# Surrogate-model predictions for real and hypothetical materials (not simulated directly)

At the ML-r²SCAN+rVV10 level, Rb2PbBr2Cl2 (space group I4/mmm) shows a mean atomic volume of 38 A^3/atom. According to ML-r²SCAN+rVV10, BAsTeS3 (space group P-1) has a mean atomic volume of 24 A^3/atom.